Surrogate-model predictions

Formula & Case & Functional & Result \\
\hline
4H-SiC & Ti_Si-Fe_i complex & ML-estimated HSE06 & complex binding energy with E_F at mid-gap 0.53 eV \\
monoclinic HfO2 & Ba on Hf's site next to Mn on Hf's site & surrogate HSE06 & binding energy evaluated at mid-gap 0.27 eV \\